Surrogate-model predictions

With ML-r²SCAN+rVV10, we obtain for Ga3InP4 (P-43m) a formation energy of -0.45 eV per atom.
With ML-r2SCAN meta-GGA, we obtain for the (10-1) surface of ZnMnSi2O6 (C2/c) (from the bulk band edges) an IP of 6.05 eV.
With ML-r2SCAN meta-GGA, we obtain for K$_2$Ni$_{12}$RbY$_3$ (R$\bar{3}$m) a formation energy of -0.04 eV per atom.
With ML-r²SCAN, quasi-harmonic to first order, we obtain for monoclinic MoZr<sub>2</sub>O<sub>7</sub> (P2<sub>1</sub>/c) a r²SCAN orientation-averaged coefficient of linear thermal expansion at 300 K of 6.5 ×10⁻⁶ K⁻¹.